Calculated results with some random noise added

Calculations on Be on In's site next to P on In's site in zinc-blende InP (space group F-43m) with approximate HSE06 yield an E_bind (positive if bound) for Be_In′ + P_In^•• -> (Be_In–P_In)^• of 0.07 eV.
With approximate HSE06, we obtain for the Si_Ge-V_O complex in rutile GeO2 an E_bind (positive if bound) for Si_Ge^× + V_O^× -> (Si_Ge–V_O)^× of -0.09 eV.
Calculations on the La_Hf-H_i complex in HfO2 (space group No. 29) with approximate HSE06 yield an E_bind (positive if bound) for neutral pair from neutral constituents of 5.29 eV.
With approximate HSE06, we obtain for F on O's site next to Hf on Al's site in alpha-Al2O3 (space group R-3c) (remark: some electrons of F_O–Hf_Al(-4) may be the host's own; some electrons of Hf_Al(-2) may be the host's own) an E_bind (positive if bound) for F_O′ + Hf_Al′′ + e⁻ -> (F_O–Hf_Al)′′′′ of 2.62 eV.